Approximate values from a learned model for possibly hypothetical materials

Formula & Symmetry & Functional & Estimated bandgap energy [eV] \\
\hline
LaTi3In2SbP & No. 123 & ML-r2SCAN meta-GGA & 0.00 \\